Crystal  Method  Specific mass [g/cm³]
amorphous Ge26Si7S67  an ML model of a learned potential  2.22
melt-quenched amorphous As$_{38}$Si$_{16}$Se$_{30}$Te$_{16}$  an ML model of a learned potential  4.05
melt-quenched amorphous 36.8Ta$_2$O$_5$–23.2Al$_2$O$_3$–40SiO$_2$ (mol%)  an ML model of a learned potential  4.71
melt-quenched amorphous Sb$_{31}$Te$_{12}$Ge$_7$Se$_{50}$  an ML model of a learned potential  5.09
melt-quenched amorphous Si$_{0.51}$Mg$_{0.36}$La$_{0.13}$O$_{0.977}$N$_{0.399}$  an ML model of a learned potential  3.44
amorphous Ga77Y23 oxynitride with 22% N  an ML model of a learned potential  4.59
melt-quenched amorphous GeO$_{1.854}$N$_{0.098}$  an ML model of a learned potential  3.26
amorphous Si7Ga9Te84  an ML model of a learned potential  5.35
melt-quenched amorphous 45La$_2$O$_3$–21.7Ta$_2$O$_5$–33.3SiO$_2$ (mol%)  an ML model of a learned potential  6.05
amorphous Si61Y30Sr9 oxynitride with 29% N  an ML model of a learned potential  3.67
melt-quenched amorphous 27.9Ta$_2$O$_5$–49SiO$_2$–8.2Y$_2$O$_3$–15TiO$_2$ (mol%)  an ML model of a learned potential  4.81
amorphous Si78Y15Mg7 oxide  an ML model of a learned potential  2.66
melt-quenched amorphous 25Y$_2$O$_3$–50SrO–25SiO$_2$ (mol%)  an ML model of a learned potential  4.37
melt-quenched amorphous As$_{12}$Si$_{18}$Te$_{70}$  an ML model of a learned potential  4.86
melt-quenched amorphous Ge$_{15}$As$_{15}$Se$_{70}$  an ML model of a learned potential  4.03
melt-quenched amorphous Ge$_{25}$Sb$_{16}$Se$_{34}$Te$_{25}$  an ML model of a learned potential  5.05